Surrogate-model predictions

P63/mmc PtSb(10-11) on Pm-3n Mo3Si(110) was studied in ML-predicted r²SCAN+rVV10, where its work of separation per unit area equals 3.89 J/m².

Within ML-predicted r²SCAN+rVV10, a film of TaMoN(001) on YMg(100) is found to have a work of separation per unit area of 1.96 J/m².

Within ML-predicted r²SCAN+rVV10, a film of Ac(111) on ZrRh3(110) is found to have a work of separation per unit area of 3.96 J/m².

a film of PtCoO2(0001) on ZrMo2(111) was studied in ML-predicted r²SCAN+rVV10, where its work of separation per unit area equals 7.07 J/m².

a film of tetragonal MoO2(100) on TiSi2(010) (Fddd) was studied in ML-predicted r²SCAN+rVV10, where its work of separation per unit area equals 2.52 J/m².

Within ML-predicted r²SCAN+rVV10, a film of ZnTiO3(10-14) on YAlO3(100) is found to have a work of separation per unit area of 2.32 J/m².

Within ML-predicted r²SCAN+rVV10, a film of Sr2NI(10-14) on CsO(011) is found to have a work of separation per unit area of 0.23 J/m².

a film of Sn(100) on CuInSe2(101) was studied in ML-predicted r²SCAN+rVV10 (remark: this method failed a lab check: work of separation), where its work of separation per unit area equals 0.59 J/m².

Within ML-predicted r²SCAN+rVV10, a film of CuAu(101) on Rh(110) is found to have a work of separation per unit area of 3.31 J/m².

a film of Nb3B2(110) on Y4C5(010) was studied in ML-predicted r²SCAN+rVV10, where its work of separation per unit area equals 4 J/m².

Within ML-predicted r²SCAN+rVV10, P63/mmc Ti3Al(20-21) on I4/mmm Pa(110) is found to have a work of separation per unit area of 3.49 J/m².

Within ML-predicted r²SCAN+rVV10, I4/mmm In(001) on Fd-3m YRh2(100) is found to have a work of separation per unit area of 2.67 J/m².